Within ML-r2SCAN, cubic ScWMn2 [Fm-3m] is found to have an interband ε2 (1 eV) of 25.6.
Within ML-r2SCAN, monoclinic Sc3Co4Zn2 [C2/m] is found to have an interband ε2 (1 eV) of 34.2.
Within ML-r2SCAN, rhombohedral AgTh4Sc8 [R-3m] is found to have an interband ε2 (1 eV) of 48.0.
Within ML-r2SCAN, monoclinic Ag2NiAu6Zn [C2/m] is found to have an interband ε2 (1 eV) of 33.6.
Mn2GeAl [P4/mmm] was studied in ML-r2SCAN, where its interband ε2 (1 eV) equals 30.0.
Within ML-r2SCAN, trigonal Zr10Ir2IBr3 [P-31m] is found to have an interband ε2 (1 eV) of 30.2.
Within ML-r2SCAN, tetragonal La2Ni3PdIn4 [P-4m2] is found to have an interband ε2 (1 eV) of 27.4.
Within ML-r2SCAN, cubic Ni2PtIn [Fm-3m] is found to have an interband ε2 (1 eV) of 33.3.
orthorhombic Y6S5Se [Pbam] was studied in ML-r2SCAN+rVV10, where its interband ε2 (1 eV) equals 12.9.
Within ML-r2SCAN, LaCu2Rh [Cmcm] is found to have an interband ε2 (1 eV) of 30.6.
La4CoNpSe2 [P2/m] was studied in ML-r2SCAN+rVV10, where its interband ε2 (1 eV) equals 22.7.
Within ML-r2SCAN, orthorhombic HfGeIn [Cmmm] is found to have an interband ε2 (1 eV) of 27.6.